CoSn/a-HfO2 gate stack, interfacial oxygen 2 nm⁻² by ML-r2SCAN (remark: a learned potential made the glass) => unrelaxed work of separation 1.4 J/m²
crystalline Lu3Al/a-ZrO2 gate stack by ML-r2SCAN (remark: a learned potential made the glass) => unrelaxed work of separation 5.0 J/m²
LuFe/a-ZrO2 gate stack by ML-r2SCAN (remark: a learned potential made the glass) => unrelaxed work of separation 3.8 J/m²
largely disordered HfPt/a-HfO2 gate stack by ML-r2SCAN (remark: a learned potential made the glass) => unrelaxed work of separation 4.1 J/m²